Every entry in this file is a machine-learned estimate of what the listed functional would return, not a calculated or measured result. Some random noise has been added.

Q: What is the ML-predicted r²SCAN+rVV10 work of separation after relaxation for Mo(110) in contact with tetragonal zirconia-structured HfO2(101) across an interface containing 5.9 atoms/nm² of aluminum (remark: this method failed a lab check: a work of adhesion's change between two substrates)? A: about 1.4 J m-2.
The ML-predicted r²SCAN value of the interfacial dopant segregation energy for oxygen at an interstitial site sitting between the EuSi2 (ThSi2 type) film and the Si(110) surface (remark: an idealized interface) is about -2.5 eV.
For a system consisting of the Ru(0001)/LaAlO3(10-10) boundary decorated with 6.4 boron atoms per square nanometre (remark: this method failed a lab check: a work of adhesion's change between two substrates), the ML-predicted r²SCAN+rVV10 relaxed work of separation (cost per unit area of detaching the film, with the impurity on the more favourable face) is 2.19 J m-2.
The binding energy (positive if they attract) (between neutral defects) obtained with ML-predicted HSE06 for the V_{Ce}-B_{Ce} complex in ceria (CeO2) is 0.4 eV.
ML-predicted r²SCAN puts the interfacial work of separation for the CuPd(110)/rutile-structured GeO2(110) interface after the addition of 1.9e14 atoms/cm² of fluorine (remark: not checked against measurements) at 0.9 J m-2.
ML-predicted HSE06 binding energy (positive if they attract) (between neutral defects) for the Cr(Hf)–Al(i) center in monoclinic hafnia: 5.4 eV.
The predicted trap binding energy (last interstitial only, all species neutral, positive if trapped) for a single zinc interstitial bound to a single Te4V defect in diamond-cubic Ge (Fd-3m), using ML-predicted HSE06, is about 0.79 eV.
The table lists the ML-predicted r²SCAN+rVV10 film-substrate work of separation (including relaxation, with the impurity remaining on the surface where it is more stable) for Cu3Au(111) on Co-terminated CoSi(111) with aluminum impurities at 1.2e15 cm⁻² trapped beneath the film (remark: this method has passed no lab check, and failed one on pairs that react) as about 2.83 J m-2.
Here the incremental interstitial binding energy for a vacancy whose nearest neighbours include one Se in diamond cubic silicon (#227) after capturing the hydrogen interstitial (remark: all defects neutral) is given by ML-predicted HSE06 as about 2.6 eV.
Density functional theory with ML-predicted r²SCAN puts the dopant segregation energy (best interface site relative to the semiconductor interior, negative if the interface is preferred) for the tantalum interstitial at the SiGe(001) face beneath a layer of amorphous Ca0.8Ge0.2O1.2 (remark: an idealized interface; a learned potential made the glass) at about -2.52 eV.
